formula  space group  case  functional  remark  result
K$_{2}$BaZn$_{2}$S$_{4}$  C2/m  chromium at the zinc position (Cr$_{Zn}$)  ML-HSE06 hybrid DFT  further charges may be stable  transition level above valence band (0/-1) 2.52 eV
Dy(NO$_{3}$)$_{3}$  P2$_{1}$/c  -  ML-r2SCAN meta-GGA  -  bulk modulus 26.5 GPa
PdCoTe$_{4}$  P2/m  -  ML-r²SCAN+rVV10  -  estimated band gap 0.00 eV
Be$_{6}$SiO$_{8}$  I$\bar{4}$2m  -  ML-r²SCAN+U  -  shear modulus 141 GPa
BaBiTe3  P212121  neutral Te vacancy, Te-rich  ML-r²SCAN+rVV10  -  formation energy 0.82 eV
Er$_{4}$O$_{4}$Te$_{3}$  Amm2  -  ML-r²SCAN+rVV10  -  shear modulus 35.9 GPa
ordered TiGe$_{0.125}$Si$_{0.875}$  P$\bar{1}$  -  ML-r²SCAN, quasi-harmonic to first order  -  mean linear thermal expansion at 300 K by r2SCAN 8.3 10⁻⁶/K
Ag2CdSnSe3S  Cm  F on Se's site  ML-DD-RSH-CAM  further charges may be stable  transition level above valence band (+1/0) 1.12 eV